Output of a DFT surrogate for possibly hypothetical materials.

According to ML-r2SCAN+rVV10, Cd8Zn23MnTe32 (space group P-42m) has an estimated VBM–CBM gap of 1.53 eV. According to ML-r²SCAN, Au3 Ge1 P7 (space group P2_1/m, #11) has an electronic dielectric constant of 19.3. At the ML-r²SCAN level, La1 Pt16 Se6 Ta3 Zr2 (space group P2/m, #10) shows an estimated VBM–CBM gap of 0.00 eV. At the ML-r²SCAN level, Ba6 C6 Hf9 Mn3 N7 (space group P6_3/mmc, #194) shows a bulk elastic modulus of 118 GPa.